Machine-learning estimates, not calculations

Task: estimate the ML-predicted HSE06 result for vacancy-mediated Se_O (V_O partner) in charge state 0 in HfSiO4 [I41/amd] (zircon-type).
Answer: diffusion barrier 4.47 eV

Task: estimate the ML-predicted HSE06 result for interstitial Ge in charge state 0 in Y3Al5O12 [Ia-3d] (garnet).
Answer: rate-limiting migration barrier 0.53 eV

Q: What does estimated HSE06 give for migration of interstitial Fe in YOF [R-3m] (rhombohedral, charge +3)?
A: The migration barrier is 2.17 eV.

Q: What does ML-predicted HSE06 give for Zr in interstitial configuration carrying total charge 0 in WSe2 [P63/mmc] (bulk 2H)?
A: The energy barrier for diffusion (excluding formation) is 1.65 eV.

Q: What does ML-predicted HSE06 give for the Ag_Mg-V_Mg pair with charge -2 in rock-salt MgO?
A: The migration energy is 2.12 eV.

Task: estimate the surrogate r2SCAN result for Ni_i [+2] in Cu2O [Pn-3m] (cuprite).
Answer: migration energy 0.72 eV

Q: What does ML-estimated HSE06 give for interstitial Ta diffusion in GaAs [F-43m] (zinc-blende, charge +3)?
A: The diffusion barrier is 1.66 eV.

Q: What does ML-predicted r2SCAN give for Cl migration by the vacancy mechanism in SiC [P63mc] (4H, on Si's site, paired with a vacancy of Si, charge -2)?
A: The diffusion barrier is 4.45 eV.

Task: estimate the ML-estimated r2SCAN result for Cu hopping via vacancies in Ga2O3 [C2/m] (β-phase, on Ga's site, paired with a vacancy of Ga, charge -4).
Answer: activation energy for migration 1.89 eV

Task: estimate the estimated r2SCAN result for P_Ta with a neighbouring V_Ta in WC-type TaN.
Answer: diffusion barrier 3.71 eV

Task: estimate the ML-estimated HSE06 result for migration of interstitial S in SiO2 [P3221] (α-quartz, charge +1).
Answer: rate-limiting migration barrier 0.87 eV

Q: What does ML-r2SCAN give for interstitial Nb carrying total charge +1 in C (diamond-cubic)?
A: The long-range migration barrier is 3.18 eV.

Task: estimate the ML-estimated r2SCAN result for C_O–V_O pair in the -2 charge state in GeO2 [P3121] (α-quartz).
Answer: migration barrier 3.4 eV

Task: estimate the ML-HSE06 result for Br on interstitial sites [+3] in LiTaO3 [R3c] (rhombohedral).
Answer: activation energy for migration 1.84 eV

Q: What does ML-estimated r2SCAN give for Be on interstitial sites, q = +2 in CdTe (zinc-blende)?
A: The rate-limiting migration barrier is 0.68 eV.

Task: estimate the ML-predicted r2SCAN result for vacancy-mediated La diffusion in Sc2O3 [Ia-3] (bixbyite, on Sc's site, paired with a vacancy of Sc, charge -3).
Answer: diffusion barrier 2.84 eV

Task: estimate the estimated r2SCAN result for Ru on interstitial sites [0] in ZnS (zinc-blende).
Answer: hopping barrier for long-range diffusion 1 eV

Q: What does ML-estimated r2SCAN give for vacancy-assisted In on Hf sites (with V_Hf) [-5] in HfO2 [P21/c] (monoclinic)?
A: The hopping barrier for long-range diffusion is 2.34 eV.

Task: estimate the surrogate HSE06 result for interstitially diffusing F carrying total charge +1 in Al2O3 [C2/m] (θ-phase).
Answer: rate-limiting migration barrier 1.93 eV

Q: What does surrogate r2SCAN give for interstitially diffusing P with charge +1 in AlN (wurtzite)?
A: The rate-limiting migration barrier is 1.34 eV.

Q: What does ML-predicted HSE06 give for the Ge_Ca–V_Ca complex carrying total charge -2 in CaF2 [Fm-3m] (fluorite-type)?
A: The diffusion barrier is 1.73 eV.

Q: What does ML-predicted r2SCAN give for interstitial Lu with charge +1 in MoS2 [P63/mmc] (bulk 2H)?
A: The hopping barrier for long-range diffusion is 1.56 eV.

Task: estimate the ML-HSE06 result for interstitially diffusing W in the +2 charge state in InGaAs2 (ordered zinc-blende).
Answer: activation energy for migration 1.03 eV

Task: estimate the estimated r2SCAN result for H_i with charge +1 in LaAlO3 [R-3c] (rhombohedral).
Answer: long-range migration barrier 0.81 eV

Q: What does ML-r2SCAN give for germanium hopping via vacancies in ZnO [P63mc] (wurtzite, on Zn's site, paired with a vacancy of Zn, charge 0)?
A: The diffusion barrier is 1.7 eV.

Task: estimate the surrogate r2SCAN result for the Ge_Sn–V_Sn complex carrying total charge -4 in SnO2 [P42/mnm] (rutile).
Answer: rate-limiting migration barrier 2.31 eV

Q: What does estimated r2SCAN give for the interstitial Sb atom in the -1 charge state in Ge (diamond-cubic)?
A: The migration barrier is 0.71 eV.

Task: estimate the ML-predicted r2SCAN result for mobile interstitial As with charge +1 in Hf0.5Zr0.5O2 in hafnia's polar orthorhombic form, with Hf and Zr in alternate (001) planes.
Answer: rate-limiting migration barrier 1.23 eV

Q: What does ML-estimated HSE06 give for Br_i [+1] in GaP (zinc-blende)?
A: The diffusion barrier is 1.31 eV.

Task: estimate the surrogate HSE06 result for Ag on interstitial sites [+2] in GaN [P63mc] (wurtzite).
Answer: activation energy for migration 0.88 eV

Task: estimate the surrogate r2SCAN result for interstitially diffusing Ag in charge state +2 in La2O3 [P-3m1] (hexagonal).
Answer: kinetic barrier to long-range diffusion 1.12 eV

Task: estimate the ML-r2SCAN result for Hf_int(0) in β-Si3N4.
Answer: migration barrier 0.68 eV